Estimated by a model fitted to DFT

At the ML-DFT-HSE06 level, a Ga monovacancy neighboring a substitutional Zr impurity at the In site in InGaZnO4 (P2/m) (ordered alloy phase) (remark: shallow levels aren't counted) shows a transition level (+1/-1) above E_v of 1.33 eV.
At the estimated DFT-HSE06 level, Al on Si's site next to Al on Si's site in 4H-SiC (P63mc) (remark: shallow levels aren't counted) shows a double acceptor level (-1/-2) above E_v of 0.83 eV.
According to ML-DFT-HSE06, a C interstitial neighboring a Lu substitutional in C (Fd-3m) (remark: shallow levels aren't counted) has a triple donor level (+3/+2) above E_v of 0.51 eV.
According to ML-DFT-HSE06, an As monovacancy neighboring a substitutional Ca impurity at the Ga site in zincblende GaAs (remark: shallow levels aren't counted) has a transition level (0/-2) above E_v of 1.07 eV.